Surrogate-model predictions

Al(111)/Si-terminated W5Si3(110) (W5Si3 type) / ML-estimated r2SCAN+rVV10 (remark: this method has passed no lab check, and failed one on pairs that react) / interface separation energy 2.1 J m-2